Estimated by a model fitted to DFT

Q: What does surrogate HSE06 give for a complex of a Sc_Hf substitution and an extra, interstitial N atom in HfO2 (Pca21)?
A: The energy lowering upon pairing, Sc_Hf(-1) + N_i(+2) → Sc_Hf–N_i(+1) is 0.74 eV.

Q: What does ML-predicted HSE06 give for the P_O-Sn_Si pair in α-quartz SiO2?
A: The binding energy (positive if they attract) (P_O(+2) + Sn_Si(0) → P_O–Sn_Si(+2)) is 2.04 eV.

Task: estimate the ML-predicted HSE06 result for the La_Zr-Li_Hf pair in HfZrO4 (Pc) (an ordered alloy).
Answer: pair binding energy (La_Zr(+1) + Li_Hf(+1) → La_Zr–Li_Hf(+2)) 1.44 eV

Task: estimate the ML-estimated HSE06 hybrid DFT result for Bi on C's site next to vanadium (V, which isn't a vacancy) on C's site in 4H-SiC (P63mc).
Answer: binding energy of the complex for (Bi_{C}–vanadium_{C}) (q = +3) from Bi_{C} (q = +1) + vanadium_{C} (q = +2) (isolated defects minus complex) -0.16 eV

Q: What does surrogate HSE06 give for a Cu_i interstitial paired with interstitial N in silicon?
A: The pair binding energy at total charge +1 is 0.76 eV.